Rough figures, taken from calculations and perturbed at random

{"formula": "wurtzite GaN", "sg": "P63mc", "case": "vacancy of Ga next to interstitial H", "xc": "approximate HSE06", "transition level above valence band (0/-1) [eV]": 1.53}
{"formula": "crystalline InGaZnO4, with Ga and Zn ordered in rows", "case": "Li atom occupying a Zn site beside Hf replacing an In atom", "xc": "approximate HSE06", "complex binding energy, Hf_In(+1) + Li_Zn(+1) → Hf_In–Li_Zn(+2) [eV]": 0.07}
{"formula": "W", "sg": "Im-3m", "case": "vacancy-mediated Co diffusion, bcc, on W's site, paired with a vacancy of W", "xc": "approximate r2SCAN", "migration enthalpy (in all three dimensions) [eV]": 1.82}
{"formula": "α-Al2O3", "case": "Ga at a site normally held by Al in the first coordination shell of the Zn_Al substitutional defect", "xc": "approximate HSE06", "thermodynamic charge transition level (0/-1) from the valence band [eV]": 0.74}
{"formula": "monoclinic HfO2", "case": "Ca on Hf's site next to Lu on Hf's site", "xc": "approximate HSE06", "binding energy at E_F = mid-gap [eV]": -0.91}
{"formula": "Si3N4", "case": "Pd atom at an interstitial site in the 0 charge state, β-phase", "xc": "approximate r2SCAN", "migration enthalpy (along [0 0 1]) [eV]": 0.26}
{"formula": "beta-Ga2O3", "sg": "C2/m", "case": "S_O substitution next to a Sn_Ga substitution", "xc": "approximate HSE06", "remark": "S_O–Sn_Ga(+5) may not be converged", "transition level above valence band (+5/+3) [eV]": 1.1}
{"formula": "litharge-type SnO", "case": "F_O-In_Sn pair", "xc": "approximate HSE06", "energy lowering upon pairing, F_O(+1) + In_Sn(-1) → F_O–In_Sn(0) [eV]": 0.61}